ML-r²SCAN gives Y6Rh2O (No. 14) a states at Fermi level of 0.8 per eV per atom.
ML-r²SCAN gives Ba3NiPt2O9 (P-3m1) a magnon bandwidth of 202 meV.